Q: What does ML-r²SCAN with HSE06 band edges give for F on Ta's site in Cu3TiTa3O11 (C2221) (in the growth that favours it most) (remark: further charges may be stable)?
A: The formation energy for E_F in the middle of the band gap is 1.27 eV.

Task: estimate the ML-r²SCAN result for F₅PdZn (C2/c) (remark: without LO-TO splitting).
Answer: highest Γ-point phonon frequency 599 cm^-1

Task: estimate the ML-r²SCAN with HSE06 band edges result for interstitial H in AgRb2PS2 (I-4m2) (in the growth that favours it most) (remark: further charges may be stable).
Answer: formation energy for E_F in the middle of the band gap 1.44 eV

Q: What does ML-r²SCAN give for CuGe₄Pd (P4/mmm)?
A: The rigidity modulus is 15.3 GPa.

Q: What does ML-r²SCAN+rVV10 give for a film of In(101) on V-terminated aluminium diboride-structured VB₂(0001) (remark: this method failed a lab check)?
A: The interfacial cleavage energy is 3.23 J/m^2.

Task: estimate the ML model of the study of a defect (r²SCAN, against HSE06's band edges) result for interstitial H in SrSc2O4 (Cmcm) (remark: further charges may be stable).
Answer: formation energy of the defect with the Fermi level at mid-gap, under growth conditions that favour it 0.18 eV

Q: What does ML-r²SCAN+rVV10 give for Al₂As₄SiZn (I4̄2m)?
A: The average lattice thermal conductivity κ_L at 300 K without isotope scattering (Boltzmann transport equation, r2SCAN) is 34 W/m·K.

Q: What does ML-HSE give for Bi₂O₆S (P4₂/m)?
A: The electronic contribution to the dielectric constant is 4.77.

Task: estimate the ML-r²SCAN+rVV10 result for P-3m1 Ge2Sb2Te5(0001) on I-42d AgGaTe2(101) (remark: this method failed a lab check).
Answer: work of separation (WoS) 0.23 J/m^2

Q: What does ML-r²SCAN+U give for Cr and Pb on each other's sites in BaCr2Mo5PbO17 (P-1) (charge: 0)?
A: The energy cost of swapping two nearby atoms is 3.09 eV.

Task: estimate the ML-r²SCAN+rVV10 with HSE06 band edges result for C2/c CaGa4O7(110) on F-43m HfPdSn(100).
Answer: VBO (CaGa₄O₇ − HfPdSn) -3.66 eV

Q: What does ML-r²SCAN with HSE06 band edges give for TaPt3 on Ga2AsSb(001) (remark: this method failed a lab check)?
A: The n-type SBH is 0.17 eV.